Properties predicted by machine learning for real and hypothetical materials (not calculations)

- YMg(100)/arsenic(0001) interface: ML-r2SCAN+rVV10 (remark: this method failed a lab check) W_sep 2.84 J/m^2
- boron phosphide (111)A/boron phosphide (110) interface, coincidence cell 3: ML-r2SCAN+rVV10 (remark: this method failed a lab check) W_sep 2.93 J/m^2
- lithium zinc phosphide (110)/rubidium oxide (111) interface: ML-r2SCAN+rVV10 (remark: this method failed a lab check) W_sep 0.36 J/m^2
- Pm-3m HfRu(110) on P6/mmm YB2(10-11): ML-r2SCAN+rVV10 (remark: this method failed a lab check) W_sep 3.41 J/m^2
- P42/mnm MoO2(100) on Fm-3m TiN(100): ML-r2SCAN+rVV10 (remark: this method failed a lab check) W_sep 1.57 J/m^2
- tantalum disulfide (0001)/cadmium bromide (0001) [4H polytype] interface: ML-r2SCAN+rVV10 (remark: this method failed a lab check) W_sep 0.22 J/m^2
- monoclinic molybdenum dioxide (101̄)/chromium aluminum carbide (0001) interface: ML-r2SCAN+rVV10 (remark: this method failed a lab check) W_sep 3.60 J/m^2
- IrGe₄(0001)/rhombohedral barium titanate (112̄0) interface: ML-r2SCAN+rVV10 (remark: this method failed a lab check) W_sep 1.13 J/m^2
- Pmc21 InGaN2(100) [wurtzite (11-20)] on P4/nmm AgLaOS(102): ML-r2SCAN+rVV10 (remark: this method failed a lab check) W_sep 1.48 J/m^2
- platinum(111)/arsenic triselenide (010) interface: ML-r2SCAN+rVV10 (remark: this method failed a lab check) W_sep 1.60 J/m^2
- tantalum pentoxide (110)/dirhodium phosphide (100) interface, coincidence cell 3: ML-r2SCAN+rVV10 (remark: this method failed a lab check) W_sep 1.82 J/m^2
- RbHoS₂(0001)/boron arsenide (110) interface, coincidence cell 3: ML-r2SCAN+rVV10 (remark: this method failed a lab check) W_sep 0.29 J/m^2